# Machine-learning estimates for possibly hypothetical materials (not calculations)

Calculations on CuZn(110) on TaSi2(0001) (C40 structure) with ML-r2SCAN+rVV10 (remark: this method failed a lab check) yield a work of separation (WoS) of 3.31 J m⁻². With ML-r2SCAN+rVV10, we obtain for the interface between RuAl (110) and Ta-terminated TaN (0001) (tungsten carbide type) (remark: this method failed a lab check) a work of separation (WoS) of 5.55 J m⁻². With ML-r2SCAN+rVV10, we obtain for the interface between Mo (110) and K2NiF4-structured Sr2TiO4 (001) (remark: this method failed a lab check) a work of separation (WoS) of 1.24 J m⁻². With ML-r2SCAN+rVV10, we obtain for the interface between Ni (001) and VSi-terminated A15-structured V3Si (001) (remark: this method failed a lab check) a work of separation (WoS) of 4.93 J m⁻². Calculations on Pd(111) on TaN-ended TaN(10−11) (tungsten carbide structure) with ML-r2SCAN+rVV10 (remark: this method failed a lab check) yield a work of separation (WoS) of 3.79 J m⁻². Calculations on the interface between Mg (0001) and fluorite-structured PbF2 (111) with ML-r2SCAN+rVV10 (remark: this method failed a lab check) yield a work of separation (WoS) of 0.77 J m⁻². Calculations on Ca(001) on SnO2(110) (rutile structure) with ML-r2SCAN+rVV10 (remark: this method failed a lab check) yield a work of separation (WoS) of 3.12 J m⁻². With ML-r2SCAN+rVV10, we obtain for Pb(001) on Sr-ended SrZrO3(010) (orthorhombic perovskite structure) (remark: this method failed a lab check) a work of separation (WoS) of 0.49 J m⁻². With ML-r2SCAN+rVV10, we obtain for Rh(111) on TiAl-ended Ti3AlC(001) (antiperovskite structure) (remark: this method failed a lab check) a work of separation (WoS) of 4.89 J m⁻². Calculations on the interface between Cu (111) and FeSi-structured RhSi (001) with ML-r2SCAN+rVV10 (remark: this method failed a lab check) yield a work of separation (WoS) of 2.93 J m⁻². Calculations on the interface between Ga (010) and rutile-structured RuO2 (101) with ML-r2SCAN+rVV10 (remark: this method failed a lab check) yield a work of separation (WoS) of 2.18 J m⁻². Calculations on the interface between CuPd (110) and MnP-structured IrSi (011) with ML-r2SCAN+rVV10 (remark: this method failed a lab check) yield a work of separation (WoS) of 3.41 J m⁻². Calculations on the interface between Li (110) and thortveitite-structured Sc2Si2O7 (111) with ML-r2SCAN+rVV10 (remark: this method failed a lab check) yield a work of separation (WoS) of 1.11 J m⁻². With ML-r2SCAN+rVV10, we obtain for the interface between Au (111) and baryte-structured BaSO4 (100) (remark: this method failed a lab check) a work of separation (WoS) of 0.40 J m⁻². With ML-r2SCAN+rVV10, we obtain for the interface between Be (0001) and MnP-structured PtSi (011) (remark: this method failed a lab check) a work of separation (WoS) of 2.30 J m⁻². Calculations on the interface between CuZn (110) and aluminium diboride-structured YB2 (10−11) with ML-r2SCAN+rVV10 (remark: this method failed a lab check) yield a work of separation (WoS) of 2.55 J m⁻².